Estimated by a model fitted to DFT

Within ML-r2SCAN+rVV10, Pbcn W2C(010) on Pnnm CuSe2(010) is found to have a work of separation of 2.71 J m⁻².

Within ML-r2SCAN+rVV10, RuAl(110) on cubic perovskite-type SrVO3(110) (remark: this method has passed no lab check, and failed one on pairs that react) is found to have a work of separation of 1.8 J m⁻².